ML estimates for known or invented materials.

Calculations on the InxAl1−xAs (x = 0.5)–InxGa1−xP (x = 0.875) heterointerface on a (001) GaSb substrate with ML-HSE06 + SOC (remark: this method failed a lab check) yield a conduction band offset of the second layer with respect to the first layer of -0.16 eV.
With ML-r2SCAN, we obtain for TiNiIrZn in F-43m, cubic a plasma energy of 4.34 eV.
Calculations on Pb3ZrO5 in Pmma, orthorhombic with ML-r2SCAN+rVV10 yield a predicted bandgap of 2.00 eV.
Calculations on the Pb vacancy (VPb) in CrPb3O6 in Cmmm, orthorhombic with ML-r2SCAN with HSE06 band edges (remark: further charges may be stable) yield a charge-state transition level (0/−1) referenced to the VBM of 0.49 eV.
With ML-r2SCAN+rVV10, we obtain for the (11-20) surface of Al4BiSb3 in R3m an E_surf of 0.67 J/m².
With ML-HSE06, we obtain for Ca3MgMnV3O13 in P213, cubic a predicted bandgap of 3.11 eV.
Calculations on I4/mcm Co2B(101) on R-3m KErS2(10-14), fit 2 with ML-r2SCAN+rVV10 (remark: this method failed a lab check) yield an ideal work of separation of 1.42 J/m².
With ML-r2SCAN+rVV10, we obtain for the (100) surface of C18H22MgO14 in P-1 (from the bulk band edges) an ionization potential of 5.99 eV.
Calculations on the (001) face of GeFe2O4 in Imma, orthorhombic with ML-r2SCAN+U yield an E_surf of 1.01 J/m².
Calculations on Co3MnO8 in R-3m with ML-r2SCAN+U yield a hole mass of 3.5 m_e.
Calculations on the O vacancy (Vac_O) in CsVO(P2O7) in P21/c, monoclinic with ML-HSE06 (remark: further charges may be stable) yield a charge-state transition level (+1/0) referenced to the VBM of 2.43 eV.
With ML-r2SCAN+rVV10 with HSE06 band edges, we obtain for cubic CaSe (100) deposited on cubic ZrO2 (111) a valence band offset of the film with respect to the substrate of 2.59 eV.
Calculations on cubic ZnS (110) deposited on monoclinic Ba2ZnO3 (010), lattice match 3 with ML-r2SCAN+rVV10 with HSE06 band edges yield a valence band offset of the film with respect to the substrate of -1.91 eV.
Calculations on Dy7Hf7VFe7O37 in Pmmn, orthorhombic with ML-r2SCAN+U yield an electron band mass of 6.7 m_e.
Calculations on β-K2SO4 (100) deposited on cubic Si (110), lattice match 2 with ML-r2SCAN+rVV10 with HSE06 band edges yield a valence band offset of the film with respect to the substrate of -2.77 eV.
With ML-r2SCAN+rVV10, we obtain for K2HfHgP2S7 in R3, rhombohedral a predicted bandgap of 2.17 eV.